All results below come from a machine-learned surrogate that estimates what the named method would give; none is a calculation or measurement. Some random noise has been added.

System: a nickel interstitial defect next to a tungsten substitutional on nitrogen in sinoite (Si2N2O); functional: surrogate DFT-HSE06; binding energy (positive if they attract) (between neutral defects): 4.28 eV.
The surrogate DFT-HSE06 result for the binding energy of the complex (positive means attraction) for neutral pair from neutral constituents of the Sc–Fe complex (Sc_Ge–Fe_i) in rutile GeO2 is 3.8 eV.
Surrogate DFT-HSE06 | a defect pair of Re replacing Sn and Pd in an interstitial position in cassiterite (SnO2) | E$_{bind}$ (> 0 is attractive) for neutral pair from neutral constituents | about 1.7 eV
Estimated binding energy (positive if they attract) (between neutral defects) for the (V_Ga–Sb_As) defect complex in zinc-blende GaAs (surrogate DFT-HSE06): about 1.1 eV.
In this work, the complex binding energy (energy released on pairing) for neutral pair from neutral constituents for the Zn–Bi complex (Znᵢ–Bi_S) in 2H-molybdenum disulphide at the surrogate DFT-HSE06 level is 1.0 eV.
The surrogate DFT-HSE06 E_bind for neutral pair from neutral constituents (energy released on pairing) for a Zr–Nb defect pair (Zr_i–Nb_i) in 2H-tungsten disulfide is about 0.9 eV.
Question: For interstitial Ag next to interstitial Ti in ceria (CeO2) (Fm-3m), what is the pair binding energy for neutral defects (isolated defects minus complex) in surrogate DFT-HSE06? Answer: about 0.3 eV.
Surrogate DFT-HSE06 puts the binding energy (positive if they attract) (between neutral defects) for Bi on O's site next to Zn on Sc's site in cubic Sc2O3 (Ia-3) at 2.1 eV.
